Machine-learning estimates, not calculations

ML-estimated HSE gives a defect pair of the F interstitial and the vanadium interstitial in 4H-SiC (remark: shallow levels aren't counted) a charge-state transition level (0/-1) referenced to the VBM of 2.76 eV.
ML-HSE06 gives a single Nb atom replacing Zr as a nearest neighbour of interstitial Cl in monoclinic ZrO2 in P21/c (remark: shallow levels aren't counted) a transition level above valence band (0/-1) of 3.93 eV.
surrogate HSE06 predicts that substitutional fluorine on the oxygen sublattice paired with sulfur replacing an oxygen atom in cubic In2O3 (remark: shallow levels aren't counted) has a transition level for +7/+5 relative to the VBM of 0.46 eV.
ML-estimated HSE06 gives La on Hf's site next to interstitial Co in monoclinic HfO2 in P21/c (remark: shallow levels aren't counted) a ε(+2/+1) referenced to the valence band edge of 1.6 eV.
surrogate HSE06 predicts that a missing In atom beside a V_In vacancy in crystalline InGaZnO4, with Ga and Zn ordered in rows (remark: shallow levels aren't counted) has a location of ε(-4/-5) above the valence band edge of 2.41 eV.
ML-HSE06 gives the Ag_Y-Hf_Y pair in bixbyite Y2O3 (remark: shallow levels aren't counted) a 0/-1 level, VBM-referenced of 1.57 eV.
surrogate HSE06 gives Al on Ga's site next to Mo on Ga's site in β-Ga2O3 in C2/m (remark: shallow levels aren't counted) a transition level above valence band (+1/0) of 3.13 eV.
ML-predicted HSE06 gives In on the La sublattice immediately neighbouring Sc on the Al sublattice in rhombohedral LaAlO3 (remark: shallow levels aren't counted) a location of ε(+2/+1) above the valence band edge of 0.22 eV.
surrogate HSE06 gives selenium substituting for oxygen next to an extra, interstitial sodium atom in tetragonal GeO2 (remark: shallow levels aren't counted) a (+3/+2) level measured from the valence band maximum of 0.49 eV.
surrogate HSE06 gives Na on the Hf sublattice immediately neighbouring an extra Hf atom between lattice sites in HfZrO4 in Pc (an ordered alloy) (remark: shallow levels aren't counted) a -3/-4 charge-state transition energy above the VBM of 5.47 eV.